Values estimated by a neural network for possibly hypothetical materials (not first-principles results).

ML-DFT (r2SCAN) run on CuSrS in Pnma, no. 62 finished: Debye temperature of the mean phonon frequency = 285 K
ML-DFT (r2SCAN) run on Dy2Cu2O5 in Pnma, no. 62 finished: Debye temperature of the mean phonon frequency = 588 K